Estimates from a network trained on simulations (not simulated directly)

compound; functional; remark; work of separation [J m⁻²]
Cu(111) on CdF2(110) (fluorite structure); ML-r2SCAN+rVV10; this method failed a lab check; 1.0
SrO(110)–Co(0001) interface; ML-r2SCAN+rVV10; this method failed a lab check; 1.5